Estimates for ideal, clean interfaces

At the surrogate r2SCAN+rVV10 level, Cu(001) deposited on PtCoO2(01−12) (delafossite structure) (remark: this method has passed no lab check, and failed one on pairs that react) shows an interfacial work of separation of 2.4 J m⁻².
At the surrogate r2SCAN+rVV10 level, the Fm-3m KH(100)/P4_2/mnm SnO2(100) interface shows an interfacial work of separation of 0.61 J m⁻².
According to surrogate r2SCAN+rVV10, the P4_2/mnm SnO2(110)/Fm-3m CdF2(110) interface has an interfacial work of separation of 1.36 J m⁻².
According to surrogate r2SCAN+rVV10, Ni(111) deposited on Ta-terminated TaB2(0001) (aluminium diboride structure) (remark: this method has passed no lab check, and failed one on pairs that react) has an interfacial work of separation of 5.34 J m⁻².
At the surrogate r2SCAN+rVV10 level, the R3m GeTe(11-20)/P6_3/mmc Na3As(0001) interface shows an interfacial work of separation of 0.77 J m⁻².
At the surrogate r2SCAN+rVV10 level, the Fd-3m LaRh2(100)/R-3c LaAlO3(01-12) interface (remark: this method failed a lab check: work of separation) shows an interfacial work of separation of 3.07 J m⁻².
At the surrogate r2SCAN+rVV10 level, the I4_1/amd Mo2N(101)/I4_1/amd YSi2(103) interface shows an interfacial work of separation of 4.03 J m⁻².
According to surrogate r2SCAN+rVV10, the Fd-3m LaNi2(111)/P6_3/mmc Zn(0001) interface has an interfacial work of separation of 2.33 J m⁻².
At the surrogate r2SCAN+rVV10 level, TiN(001) deposited on YAlO3(001) (orthorhombic perovskite structure) (remark: this method failed a lab check: a work of adhesion's change between two substrates) shows an interfacial work of separation of 1.49 J m⁻².
According to surrogate r2SCAN+rVV10, Y(0001) on OsB2(110) (ruthenium diboride structure) (remark: this method has passed no lab check, and failed one on pairs that react) has an interfacial work of separation of 4.14 J m⁻².
According to surrogate r2SCAN+rVV10, Pm-3m ScPt3(100) on P63/mmc Ta2GaC(0001) has an interfacial work of separation of 6.1 J m⁻².
According to surrogate r2SCAN+rVV10, the R-3m CdCN2(01-12)/P-31m CaSb2O6(10-12) interface has an interfacial work of separation of 0.92 J m⁻².
At the surrogate r2SCAN+rVV10 level, the Pm-3m ErMg(110)/P-3m1 Sc2C(0001) interface shows an interfacial work of separation of 2.17 J m⁻².
At the surrogate r2SCAN+rVV10 level, P63/mmc Cr2AlC(10-10) on I-42d CdGeAs2(110) (remark: this method failed a lab check: work of separation) shows an interfacial work of separation of 1.28 J m⁻².
At the surrogate r2SCAN+rVV10 level, P213 ZrOS(110) on C2/m Gd3BiO3(100) shows an interfacial work of separation of 1.58 J m⁻².
At the surrogate r2SCAN+rVV10 level, the P6_3/mmc Cd(0001)/Fm-3m KI(110) interface (remark: this method failed a lab check: work of separation) shows an interfacial work of separation of 0.28 J m⁻².